Output of a DFT surrogate for real and hypothetical materials (not simulated directly).

Formula & Space group & Functional & Remark & top zone-centre optical mode [cm-1] \\
\hline
tetragonal As$_{2}$Ga$_{4}$O$_{9}$ & P$\bar{4}$2$_{1}$m & ML-r²SCANh & without LO-TO splitting & 905 \\
Sc16Al3CrIn3Ir & Cm & ML-r²SCAN & without LO-TO splitting & 301 \\
NaUI4 & C2/m & ML-r²SCAN+rVV10 & without LO-TO splitting & 156 \\
orthorhombic LiCd$_{2}$AlS$_{4}$ & Pmn2$_{1}$ & ML-r²SCAN+rVV10 & without LO-TO splitting & 462 \\
tetragonal BaTi$_{6}$O$_{12}$ & P4/n & ML-r²SCAN & without LO-TO splitting & 845 \\
hexagonal SrHo$_{2}$CuO$_{5}$ & P$\bar{6}$2m & ML-r²SCAN & without LO-TO splitting & 654 \\
orthorhombic Ca$_{2}$In$_{3}$Ag$_{4}$BS$_{10}$ & Pna2$_{1}$ & ML-r²SCAN+rVV10 & without LO-TO splitting & 691 \\
monoclinic K$_{3}$YIr$_{2}$Te$_{6}$ & C2/m & ML-r²SCAN+rVV10 & without LO-TO splitting & 184 \\